{"formula": "MgBe6Si2", "sg": "P4/mmm, no. 123", "xc": "ML-r2SCAN", "permittivity at 633 nm (ε2)": 22.8}
{"formula": "CoIrSn4", "sg": "P4/mmm, no. 123", "xc": "ML-r2SCAN", "lowest plasma frequency [eV]": 4.27}
{"formula": "YCuOTe", "sg": "P4/nmm", "xc": "ML-GW (G0W0 from r2SCAN)", "predicted least direct gap with spin-orbit coupling [eV]": 2.24}
{"formula": "BaPuO4(OH)·H2O", "sg": "P-1, no. 2", "xc": "ML-r2SCAN+U", "elastic constant (C13) [GPa]": 31}